# ML estimates

According to ML-r²SCAN+rVV10, W3MoTe4Se4 [No. 156] has a shear modulus μ of 34 GPa.

At the ML-r2SCAN level, intermetallic BaScAg5Hf5 [No. 47] shows a shear modulus μ of 33 GPa.